Task: estimate the ML-r2SCAN meta-GGA result for hexagonal NSc2Sr (space group P6_3/mmc).
Answer: mean linear thermal expansion at 300 K 11 ppm/K